| compound | space group | case | functional | remark | result |
|---|---|---|---|---|---|
| GaAs/In0.3125Al0.5625Ga0.125P heterojunction (substrate: GaAs(001)) | - | - | ML-HSE06 with spin–orbit coupling | this method failed a lab check | CBO (second layer − the first layer) 0.03 eV |
| Al | I4/mmm | dilute As solute | ML-DFT-r2SCAN | - | solution energy relative to the elemental solute 0.66 eV |
| Pnma NiGe(101) on I41/amd HfSiO4(100) | - | - | ML-r²SCAN+rVV10 with HSE06 band edges | this method failed a lab check | Schottky barrier height for electrons 2.78 eV |
| ZrH/4H-SiC (0001) | - | - | ML-DFT-r2SCAN | - | interfacial energy 1.19 J m-2 |
| a-Si0.7Ta0.3O2.15 on top of SiGe3 | - | - | ML-r²SCAN with hybrid band edges | a learned potential made the glass; this method failed a lab check | CBO (insulator − the semiconductor) 2.26 eV |
| TeSe2 | No. 5 | arsenic on the selenium site (As_{Se}) | ML-DFT-HSE06 | further charges may be stable | charge-state transition level (0/+) referenced to the VBM 0.18 eV |
| SrBi6O4(PO4)4 | No. 2 | - | ML-DFT-HSE06 | without LO-TO splitting | ω_max(Γ) 1099 cm⁻¹ |
| Zr2MnInN | No. 166 | - | ML-DFT-r2SCAN | - | free-carrier plasma frequency 2.58 eV |
| V4Zn5 | No. 139 | - | ML-r²SCAN+rVV10 | - | G-modulus 58 GPa |
| MgSc2S4 | No. 12 | - | ML-DFT-r2SCAN | - | ε_inf 6.25 |
| Zr2Si3 (111) surface | No. 59 | - | ML-r²SCAN+rVV10 | - | WF 4.19 eV |
| amorphous W0.62Ta0.38Ox | - | - | ML-DFT-r2SCAN | a learned potential made the glass | static k value 14.0 |
| TiN (001)/B-type pentoxide-type Ta2O5 (111) stack | - | - | ML-r²SCAN+rVV10 | this method failed a lab check | separation work 1.27 J m-2 |
| Ta3Nb8Ni3W10 | No. 12 | - | ML-DFT-PBEsol | - | B0 248 GPa |
| FeSn/Si (111) | - | - | ML-r²SCAN with HSE06 band edges | this method failed a lab check | Schottky barrier height for electrons 0.44 eV |
| Na2Sr3Si2Sb6Rh5 | No. 164 | - | ML-DFT-r2SCAN | - | E_f -0.74 eV per atom |